Estimates for ideal, clean interfaces

Task: estimate the estimated r²SCAN+rVV10 result for P21/m MoTe2(001) on P-62m Pd2Si(10-10).
Answer: W_sep 1.4 J m⁻²

Q: What does estimated r²SCAN+rVV10 give for P-3m1 Nd2O2Se(0001) on R-3m Tl2O(0001)?
A: The W_sep is 0.5 J m⁻².